These calculated values have been blurred a little, so none is exact

approximate r2SCAN meta-GGA run on ZnTe [F-43m], ruthenium hopping between interstitial positions, zinc-blende, charge state 0, unpaired electrons: 2 (remark: The search reached its limit of time before it had tried every likely hop, so a lower path is likelier than usual) finished: migration barrier in all three dimensions = 0.76 eV
approximate HSE06 hybrid DFT run on wurtzite GaN [P6₃mc], C_N–Sc_Ga center finished: Eb (C_N¹⁻ + Sc_Ga⁰ ⇌ (C_N–Sc_Ga)¹⁻, positive = bound) = -0.21 eV
approximate HSE06 hybrid DFT run on diamond cubic Si [Fd-3m], Zn on Si's site next to Zn on Si's site finished: Eb (Zn_Si⁰ + Zn_Si⁰ ⇌ (Zn_Si–Zn_Si)⁰, positive = bound) = 1.85 eV
approximate HSE06 hybrid DFT run on A-type La₂O₃, F_O–V_O center finished: (1+/1-) thermodynamic transition level below the conduction band edge = 0.58 eV
approximate HSE06 hybrid DFT run on monoclinic HfO₂, Ba_Hf–Y_Hf center (remark: Ba_Hf–Y_Hf(0) has rearranged away from the named sites; the host may rearrange around Ba_Hf–Y_Hf(0); the host may rearrange around Ba_Hf(+1); a lower state of Ba_Hf(+1) may be missing) finished: Eb (Ba_Hf¹⁺ + Y_Hf¹⁻ ⇌ (Ba_Hf–Y_Hf)⁰, positive = bound) = 0.69 eV
approximate HSE06 hybrid DFT run on zinc-blende SiGe [F-43m], P on Ge's site next to a vacancy of Ge, an ordered alloy (remark: P_Ge–v_Ge(-1) can rearrange into a lower defect; the host may rearrange around P_Ge–v_Ge(-1); P_Ge–v_Ge can rearrange into a lower defect; v_Ge(-2) can rearrange into a lower defect) finished: Eb (P_Ge¹⁺ + V_Ge²⁻ ⇌ (P_Ge–V_Ge)¹⁻, positive = bound) = 0.84 eV
approximate HSE06 hybrid DFT run on beta-Ga₂O₃, Be_Ga–Ti_Ga center finished: acceptor ionization energy (0/1-) = 4.39 eV
approximate HSE06 hybrid DFT run on InGaZnO4 [P2/m], Li on Zn's site next to Sn on In's site, an ordered alloy finished: Eb (Li_Zn⁰ + Sn_In¹⁺ ⇌ (Li_Zn–Sn_In)¹⁺, positive = bound) = 0.6 eV
approximate HSE06 hybrid DFT run on 3C-SiC, O_C–O_C center finished: Eb (Fermi energy at mid-gap, positive = bound) = -0.69 eV
approximate HSE06 hybrid DFT run on C [Fd-3m], P on C's site next to S on C's site finished: Eb (P_C¹⁺ + S_C⁰ ⇌ (P_C–S_C)¹⁺, positive = bound) = -0.08 eV
approximate HSE06 hybrid DFT run on anatase (TiO₂), Y_Ti–Hᵢ center finished: Eb (neutral pair from neutral constituents, positive = bound) = 3.29 eV
approximate HSE06 hybrid DFT run on ZB InP, point defect As_In finished: (2+/1+) thermodynamic transition level above the valence band edge = 0.72 eV
approximate HSE06 hybrid DFT run on bixbyite In2O3 [Ia-3], C on O's site next to C on O's site (remark: C_O–C_O(+8) is lower with its parts further apart; C_O–C_O(+8) may not be converged; C_O–C_O(+6) may not be converged; a level of C_O–C_O may be missing) finished: (8+/6+) thermodynamic transition level above the valence band edge = 0.32 eV
approximate HSE06 hybrid DFT run on monoclinic ZrO2 [P21/c], F on O's site next to Ti on Zr's site finished: donor ionization energy (1+/0) = 1.77 eV
approximate r2SCAN meta-GGA run on CdTe [F-43m], vacancy-mediated chlorine diffusion on the tellurium sublattice, zinc-blende, charge state +3 (remark: The guest and the vacancy have formal charges of one sign, so they may repel, and be kept together only by the definition; The lowest form's or the saddle's largest moves, in the smaller cell and then in HSE06, add up to over 0.8 Å, so HSE06's value is less sure) finished: migration barrier in all three dimensions = 0.95 eV
approximate r2SCAN meta-GGA run on BN [F-43m], aluminum hopping between interstitial positions, zinc-blende, charge state +3 finished: migration barrier in all three dimensions = 2.63 eV
approximate HSE06 hybrid DFT run on MgO [Fm-3m], Li_Mg–V_Mg center finished: (2-/3-) thermodynamic transition level above the valence band edge = 1.52 eV
approximate HSE06 hybrid DFT run on molybdenite (MoS₂) [P6₃/mmc], Cl_S–Re_Mo center (remark: at or just beyond a band edge in HSE06) finished: acceptor ionization energy (0/1-) = 1.1 eV
approximate HSE06 hybrid DFT run on w-AlN, Si_Al–Si_Al center (remark: at or just beyond a band edge in HSE06) finished: (0/2-) thermodynamic transition level above the valence band edge = 6.31 eV
approximate HSE06 hybrid DFT run on α-Al₂O₃ [R-3c], Si_Al–V_Al center (remark: Si_Al–v_Al can rearrange into a lower defect) finished: (1+/0) thermodynamic transition level above the valence band edge = 0.74 eV
approximate HSE06 hybrid DFT run on Cu2O [Pn-3m], vacancy of Cu next to a vacancy of Cu (remark: the host may rearrange around v_Cu(0)) finished: Eb (V_Cu⁰ + V_Cu⁰ ⇌ (V_Cu–V_Cu)⁰, positive = bound) = -0.2 eV
approximate r2SCAN meta-GGA run on Si₃N₄ [P6₃/m], hydrogen hopping between interstitial positions, β-phase, charge state -1 finished: energy barrier for migration along [0 0 1] = 0.62 eV
approximate HSE06 hybrid DFT run on zinc blende GaAs, Ga_As–V_As center (remark: Ga_As–v_As can rearrange into a lower defect; v_As can rearrange into a lower defect) finished: Eb (Ga_As¹⁻ + V_As¹⁺ ⇌ (Ga_As–V_As)⁰, positive = bound) = 0.88 eV
approximate HSE06 hybrid DFT run on zinc blende GaP, O_P–O_P center finished: Eb (Fermi energy at the conduction band edge, positive = bound) = 0.26 eV
approximate HSE06 hybrid DFT run on ZrSiO₄ [I4₁/amd], La_Zr–N_O center finished: Eb (La_Zr¹⁻ + N_O¹⁻ ⇌ (La_Zr–N_O)²⁻, positive = bound) = -0.69 eV
approximate HSE06 hybrid DFT run on LaAlO₃ [R-3c], germanium hopping between interstitial positions, rhombohedral, charge state +4 finished: energy barrier for migration along [1 2 -1] = 1.43 eV
approximate HSE06 hybrid DFT run on alpha-quartz SiO2 [P3221], Hf on Si's site next to interstitial O (remark: Hf_Si–O_i(+1) is lower with its parts further apart) finished: Eb (Hf_Si⁰ + Oᵢ¹⁺ ⇌ (Hf_Si–Oᵢ)¹⁺, positive = bound) = 0.59 eV
approximate r2SCAN meta-GGA run on AlAs [F-43m], vacancy-mediated titanium diffusion on the aluminum sublattice, zinc-blende, charge state -2 finished: migration barrier in all three dimensions = 1.67 eV
approximate HSE06 hybrid DFT run on wurtzite ZnO, Ag_Zn–Ga_Zn center finished: Eb (neutral pair from neutral constituents, positive = bound) = 1.86 eV
approximate HSE06 hybrid DFT run on ordered Hf₀.₅Zr₀.₅O₂ [Pc], C_O–N_O center, compositionally ordered alloy (remark: C_O–N_O(+5) may not be converged; the host may rearrange around C_O(+6); C_O(+6) may not be converged; a level of C_O–N_O may be missing) finished: Eb (C_O⁶⁺ + N_O¹⁻ ⇌ (C_O–N_O)⁵⁺, positive = bound) = 2.16 eV
approximate HSE06 hybrid DFT run on C-type Y₂O₃, F_O–V_O center (remark: F_O–v_O(-1) has rearranged away from the named sites) finished: Eb (F_O¹⁻ + V_O⁰ ⇌ (F_O–V_O)¹⁻, positive = bound) = 0.37 eV
approximate HSE06 hybrid DFT run on hafnon (HfSiO₄), V_Hf–V_O center (remark: v_Hf(-4) may not be converged) finished: Eb (V_Hf⁴⁻ + V_O²⁺ ⇌ (V_Hf–V_O)²⁻, positive = bound) = 3.76 eV